Rough figures, taken from calculations and perturbed at random.

At the approximate PBE0 level, the (+3/+2) defect level above the top of the valence band for a nearest-neighbor N_O–Lu_Hf pair in monoclinic HfO2 (remark: the host may rearrange around Lu_Hf–N_O(+3); the host may rearrange around Lu_Hf–N_O(+2)) is 2.21 eV.
At the approximate DFT-HSE06 level, the E(solute at interface) − E(solute in bulk GaAs) for F as an interstitial at the interface of Al0.5Ga0.5As on GaAs(001) (1.56×10¹⁴ per cm²) is about -0.8 eV.
The p-SBH for PtCoO2(0001) (R-3m) on top of Mg2Sn(111) (Fm-3m) (remark: this method failed a lab check: a barrier's change between two metals on one substrate), according to approximate r2SCAN+rVV10 with HSE06 band edges, is -0.16 eV.
With approximate DFT-HSE06, the pairing energy (energy cost of separating the pair) for Fermi level at the host's own trapped hole's level for Al on Hf's site next to La on Hf's site in HfZrO4 (Pc, an ordered alloy) (remark: the host may rearrange around Al_Hf–La_Hf(+2); the host may rearrange around Al_Hf(+1); the host may rearrange around La_Hf(+2)) is 1.25 eV.
The approximate DFT-r2SCAN data give the intergranular segregation free energy for a solid solution of indium in cobalt at a temperature of 800 K as about -0.75 eV.
Approximate r2SCAN (Ansatz, relaxing) ΔE_seg per defect for a Σ9(114) grain boundary in Mo (structure 2) with S at interstitial site 2: about -3.20 eV.
The pairing energy (energy cost of separating the pair) for neutral pair from neutral constituents for a nearest-neighbor Si_Hf–F_O pair in zircon-type HfSiO4, according to approximate DFT-HSE06, is about 2.36 eV.
Method: approximate DFT-HSE06; property: (+2/+1) defect level below the bottom of the conduction band; structure: Mg on Si's site next to S on C's site in 4H-SiC (P63mc) (remark: at or just beyond a band edge in HSE06); value: 2.33 eV.
Question: For a Zn contact on AlP(001) (remark: this method failed a lab check: a barrier's change between two contacts on one III–V crystal; this method failed a lab check: a barrier's change between two nitrides or other such compounds on Si or Ge), what is the p-SBH in approximate r2SCAN with HSE06 band edges? Answer: 1.3 eV.
Our approximate DFT-r2SCAN estimate of the (+2/+1) defect level above the top of the valence band for a nearest-neighbor Y_Zr–N_O pair in ordered Hf0.5Zr0.5O2 (Pc, chemically ordered alloy) is 0.77 eV.
The approximate DFT-HSE06 value of the metastable (+5/+4) defect level above the top of the valence band for a nearest-neighbor Zr_Hf–C_O pair in HfO2 (Pca21) (remark: the host may rearrange around C_O–Zr_Hf(+4); C_O–Zr_Hf(+4) may not be converged) is 1.7 eV.
As for a nearest-neighbor F_C–Al_Si pair in 4H-SiC, the pairing energy (energy cost of separating the pair) for neutral pair from neutral constituents with approximate DFT-HSE06 comes out at about 4.6 eV.
Q: What is the approximate HSE06 with spin–orbit coupling Ec(Si0.375Ge0.625) - Ec(Ge) for the Ge/Si1−xGex (x = 0.625) heterojunction (substrate: Ge(110))? A: about -0.12 eV.
